# Values estimated by a neural network for materials that may not exist (not first-principles results)

* ordered BaKAs$_{0.5}$P$_{0.5}$ (P$\bar{6}$m2): ML-r2SCAN+rVV10 and r2SCAN highest e$_{31}$,f under substrate clamping 0.133 C/m2
* Li3SbSe3 (R3c): ML-r2SCAN+rVV10 and r2SCAN highest e$_{31}$,f under substrate clamping 0.229 C/m2
* HgOF$_3$ (P2$_1$2$_1$2$_1$): ML-r2SCAN+U and HSE06 highest e$_{31}$,f under substrate clamping 0.101 C/m2
* CuSCN (R3m): ML-r2SCAN highest e$_{31}$,f under substrate clamping 0.095 C/m2
* AsSCN (R3m): ML-r2SCAN highest e$_{31}$,f under substrate clamping 0.144 C/m2
* P$_2$Ir$_2$O$_9$ (Cc): ML-r2SCAN highest e$_{31}$,f under substrate clamping 0.45 C/m2
* ordered In$_{0.2}$Al$_{0.8}$Sb (Imm2): ML-r2SCAN+rVV10 and r2SCAN highest e$_{31}$,f under substrate clamping 0.080 C/m2
* BaAl2S4 (Cc): ML-r2SCAN highest e$_{31}$,f under substrate clamping 0.38 C/m2
* Cu$_2$SnF$_8$ (I222): ML-r2SCAN and HSE06 highest e$_{31}$,f under substrate clamping 0.082 C/m2
* V$_2$Hf$_2$O$_9$ (Cc): ML-r2SCAN highest e$_{31}$,f under substrate clamping 0.63 C/m2
* Ag2InGaSe4 (I-4): ML-r2SCAN+rVV10 and r2SCAN highest e$_{31}$,f under substrate clamping 0.39 C/m2
* Dy5Lu3O12 (I212121): ML-r2SCAN and HSE06 highest e$_{31}$,f under substrate clamping 0.0238 C/m2
* DyAgO2 (P-421m): ML-r2SCAN+rVV10 and r2SCAN highest e$_{31}$,f under substrate clamping 0.130 C/m2
* Cu2VO3(PO4) (Cm): ML-r2SCAN and HSE06 highest e$_{31}$,f under substrate clamping 0.70 C/m2
* Cs$_2$Sn$_3$I$_8$ (Cm): ML-r2SCAN+rVV10 and r2SCAN highest e$_{31}$,f under substrate clamping 0.317 C/m2
* Sc$_3$Al$_5$O$_{12}$ (Pc): ML-r2SCAN highest e$_{31}$,f under substrate clamping 0.43 C/m2